Surrogate-model predictions

With estimated HSE06 hybrid DFT, we obtain for a Sn–Sc defect pair (SnAl–ScAl) in corundum (Al2O3) a complex binding energy (positive means attraction) for E_F at midgap of 0.1 eV.
Calculations on a Ti–Se defect pair (TiGe–SeO) in alpha-quartz GeO2 with ML-predicted HSE06 hybrid DFT (remark: shallow levels aren't counted) yield a charge-state transition level (0/+) referenced to the VBM of 1.87 eV.